Wherever a method is named below, the value is a machine-learned estimate of what it would give, not a calculation or measurement. Some random noise has been added.

ML-predicted DFT-HSE06 predicts the complex binding energy (> 0 is attractive) for neutral defects for the S_N–Te_N center in wurtzite GaN to be 0.37 eV.
At the ML-predicted DFT-HSE06 level, the binding energy (positive if they attract) (between neutral defects) for a substitutional Zn atom complexed with a substitutional Y atom in cubic diamond (C) is about 3.20 eV.
With the ML-predicted DFT-r2SCAN functional, the segregation energy for one Nb atom in an interstitial position at the boundary between SiGe(110) and a film of NbGe2 (remark: an idealized interface) works out to about -2.39 eV.
System: the hydrogen-hydrogen pair (H$_{\mathrm{S}}$–H$_{\mathrm{i}}$) in 2H-MoS$_2$ (P6$_3$/mmc); functional: ML-predicted DFT-HSE06; binding energy for neutral defects (> 0 is attractive): about 0.97 eV.
In the case of the Zn-Zr pair (Zn(i)–Zr(i)) in ordered Hf0.5Zr0.5O2 (Pc, an ordered alloy), the pairing energy (neutral pair from neutral constituents, isolated defects minus complex) from ML-predicted DFT-HSE06 is -1.04 eV.
